ML estimates for known or invented materials

- Fr2RbFeCl6 in Fm-3m: ML-r2SCAN+rVV10 hole mass 3.6 m_e